Q: What does ML-r²SCAN give for a (100) slab of Au8Si3 (#72)?
A: The work function is 4.93 eV.

Q: What does ML-r²SCAN+D4 give for a (11-20) slab of Sn4Sb2Te7 (#166)?
A: The ionization energy is 4.59 eV.

Q: What does ML-r²SCAN give for a (001) slab of Ga4RuY2 (#129)?
A: The work function is 3.16 eV.

Q: What does ML-r²SCAN give for GaZn2Pt4Ni (#189)?
A: The plasma frequency is 4.78 eV.

Q: What does ML-r²SCAN give for Sc6ZnS5 (#12)?
A: The plasma frequency is 3.40 eV.

Q: What does ML-r²SCAN give for a (100) slab of GaSb2RhAu10 (#2)?
A: The surface energy is 0.69 J/m2.

Task: estimate the ML-r²SCAN with HSE06 band edges result for the point defect Fe_Na in Cu4Na2S3 (#12) (defect formation energy minimized over growth conditions) (remark: further charges may be stable).
Answer: formation energy with Fermi level in mid gap 1.42 eV

Q: What does ML-r²SCAN+rVV10 with HSE06 band edges give for the cubic KF (100)/cubic SrTiO3 (110) heterointerface?
A: The valence offset (film less substrate) is -2.50 eV.

Task: estimate the ML-r²SCAN with HSE06's shift result for amorphous B55Ti34P11 oxynitride with 15% N (remark: a learned potential made the glass; this method failed a lab check).
Answer: predicted Tauc gap 3.86 eV

Q: What does an ML model of the study of adsorption in HSE06+D4 (starting from r²SCAN+rVV10's structures) give for a (110) slab of BiAl2P (#122)?
A: The adsorption energy of O by HSE06+D4 is -0.38 eV.

Task: estimate the ML-r²SCAN result for a (10-14) slab of Cd4Sr2N3Cl3 (#164).
Answer: ionization energy 4.21 eV

Q: What does ML-r²SCAN+rVV10 give for W4HfTe8 (#216)?
A: The shear modulus is 38.6 GPa.

Task: estimate the ML-r²SCAN+rVV10 with HSE06 band edges result for the point defect Si_Ga in AlGa2Sb3 (#119) (remark: further charges may be stable).
Answer: transition level above valence band (+1/0) 1.14 eV

Q: What does ML-GGA-PBEsol give for a (100) slab of WDyC2 (#62)?
A: The surface energy is 2.45 J/m2.

Task: estimate the ML-HSE06 + SOC result for Si0.21875Ge0.78125/Si0.46875Ge0.53125 on Si0.5Ge0.5(001) (remark: this method failed a lab check).
Answer: electron barrier from the first layer into the second -0.14 eV

Q: What does ML-HSE give for the point defect O_Cl in C3H4BN2Cl3 (#2) (remark: further charges may be stable)?
A: The transition level above valence band (0/-1) is 1.26 eV.

Task: estimate the ML-r²SCAN result for amorphous Al0.37Si0.36La0.27O1.12N0.373 (remark: a learned potential made the glass).
Answer: formation energy -2.73 eV/atom

Q: What does ML-r²SCAN give for IrNi7S8 (#81)?
A: The shear modulus is 39.5 GPa.

Q: What does ML-r²SCAN give for the (01-18) surface of Sc4BSe3 (R-3m)?
A: The work function is 3.35 eV.

Task: estimate the ML-r²SCAN with HSE06 band edges result for interstitial H in P2O5 (Fdd2) (in the growth that favours it most) (remark: further charges may be stable).
Answer: formation energy with Fermi level in mid gap 1.16 eV

Q: What does ML-r²SCAN give for amorphous HfO0.255N1.163 (remark: a learned potential made the glass)?
A: The static dielectric constant is 26.2.

Task: estimate the ML-r²SCAN+rVV10 with HSE06 band edges result for Ba on Se's site in HgCdTeSe (R3m) (in the growth that favours it most) (remark: further charges may be stable).
Answer: formation energy with Fermi level in mid gap 2.17 eV

Task: estimate the ML-RPBE result for a (112) slab of Hf4LaN6 (#63).
Answer: adsorption energy of CO by RPBE -1.21 eV

Q: What does ML-r²SCAN give for VSnCoS3 (#11)?
A: The predicted band gap is 0.03 eV.

Q: What does ML-r²SCAN give for amorphous Ge0.62Al0.38O0.962N0.565 (remark: a learned potential made the glass)?
A: The formation energy is -1.84 eV/atom.

Task: estimate the ML-r²SCAN result for a (102) slab of Hf23Ba19RbN6 (#26).
Answer: surface energy 0.47 J/m2

Q: What does ML-r²SCAN+rVV10 with HSE06 band edges give for a cubic NdZn (100) contact on cubic CdO (100) (remark: this method failed a lab check; 4f levels left out)?
A: The electron barrier is -1.07 eV.

Task: estimate the ML-HSEsol result for K3NbZnSnS2O4 (P1).
Answer: electronic permittivity 3.66

Task: estimate the ML model of the study of adsorption in HSE06 (starting from r²SCAN+rVV10's structures) result for a (111) slab of PdFe3 (#221).
Answer: adsorption energy of CO by HSE06 -1.62 eV

Q: What does ML-r²SCAN with HSE06 band edges give for HfGa2 on top of Si (001) (remark: this method failed a lab check)?
A: The electron barrier is 0.26 eV.

Q: What does ML-r²SCAN+rVV10 give for the (100) surface of ScAs (Fm-3m)?
A: The surface energy is 0.90 J/m2.

Task: estimate the ML-r²SCAN+U result for MnBiO4 (P21/c).
Answer: predicted band gap 0.27 eV